Rough figures, taken from calculations and perturbed at random

Calculations on B on Mg's site next to Sc on Mg's site in B1 MgO with approximate HSE06 yield a transition level above valence band (+2/+1) of 5.3 eV.
Calculations on the V_Si defect next to the Ge_Si substitutional defect in 4H-SiC with approximate HSE06 (remark: Ge_Si–v_Si(0) can rearrange into a lower defect; Ge_Si–v_Si can rearrange into a lower defect; v_Si can rearrange into a lower defect) yield a binding energy for all-neutral constituents of -0.14 eV.
With approximate HSE06, we obtain for the Sn_Ga-Zn_Ga complex in InGaZnO4 (space group P2/m) (an ordered alloy) a binding energy for E_F pinned at the conduction band's bottom of 0.84 eV.
Calculations on a vacancy on the oxygen site paired with the silicon vacancy in HfSiO4 (space group I41/amd) with approximate HSE06 (remark: the host may rearrange around v_O–v_Si(-4); v_O–v_Si(-4) may not be converged; v_O–v_Si can rearrange into a lower defect) yield a -3/-4 ionization level above the VBM of 7.03 eV.
Calculations on the 1NN complex of Mn at a site normally held by Ga with an extra F atom between lattice sites in wurtzite GaN with approximate HSE06 (remark: Mn_Ga–F_i can rearrange into a lower defect; F_i can rearrange into a lower defect) yield a complex binding energy, Mn_Ga(-1) + F_i(-1) → Mn_Ga–F_i(-2) of 0.1 eV.
With approximate HSE06, we obtain for the 1NN complex of a vacancy on the La sublattice with Sr substituting for La in hexagonal La2O3 (space group P-3m1) (remark: the host may rearrange around Sr_La–v_La(0); the host may rearrange around v_La(0)) a binding energy of the neutral pair of 1.18 eV.
With approximate HSE06, we obtain for one Ti atom in place of a host Ga atom as a nearest neighbour of a single Ga vacancy in beta-Ga2O3 an energy of the 0/-2 transition above the valence band top of 1.85 eV.
Calculations on C on Al's site next to Ga on Al's site in corundum (Al2O3) with approximate HSE06 (remark: C_Al–Ga_Al(-1) has rearranged away from the named sites) yield a location of ε(+1/-1) above the valence band edge of 5.13 eV.
Calculations on N on S's site next to P on S's site in 2H-MoS2 (space group P63/mmc) with approximate HSE06 (remark: N_S–P_S(-2) has its parts in two layers) yield a fixed-charge binding energy for N_S(-1) + P_S(-1) → N_S–P_S(-2) of 0.28 eV.
Calculations on substitutional Cu on the Zn site as a nearest neighbour of a vacancy on the Zn sublattice in wurtzite ZnO with approximate HSE06 yield a complex binding energy with E_F at the conduction band's bottom of 0.47 eV.
With approximate HSE06, we obtain for H at an interstitial site paired with a vacant Hf site at nearest-neighbour distance in Hf0.5Zr0.5O2 in hafnia's polar orthorhombic form, with Hf and Zr in alternate (001) planes (remark: the host may rearrange around v_Hf–H_i(+1); the host may rearrange around v_Hf–H_i(0)) a ε(+1/0) measured down from the conduction band edge of 4.48 eV.
Calculations on a nearest-neighbor pair of substitutional S on the Si sublattice and substitutional Ga on the Si sublattice in diamond cubic Si (space group Fd-3m) with approximate HSE06 yield a transition level above valence band (+1/0) of 0.75 eV.